Approximate values from a learned model for real and hypothetical materials (not first-principles results):

Ca₂Sr₂As₃ (space group C2/m, #12)
functional: ML-r2SCAN shifted to the HSE06 gap
direct absorption at 589 nm: 8.3 per μm